Surrogate-model predictions

surrogate HSE06 gives Na substituting for Hf paired with Y at a Hf site in polar orthorhombic HfO2 (Pca21) (remark: shallow levels aren't counted) a 0/-1 transition level relative to the CBM (downward) of 5.11 eV.

ML-estimated HSE06 gives the nearest-neighbour configuration of Ca on the Al sublattice and the Co_i defect in α-Al2O3 (remark: shallow levels aren't counted) a CBM-referenced depth of ε(+2/+1) of 6.77 eV.

estimated HSE06 predicts that a single C interstitial directly beside substitutional Ag on the Si site in diamond cubic Si (Fd-3m) (remark: shallow levels aren't counted) has a CBM-referenced depth of ε(-1/-2) of 0 eV.

estimated HSE06 gives the Hf_Sc-Zn_Sc pair in cubic Sc2O3 (Ia-3) (remark: shallow levels aren't counted) a transition level below conduction band (0/-2) of 0.41 eV.

surrogate HSE06 gives Zn replacing a Ga atom next to interstitial Na in crystalline InGaZnO4, with Ga and Zn ordered in rows (remark: shallow levels aren't counted) a transition level below conduction band (+1/0) of 2.81 eV.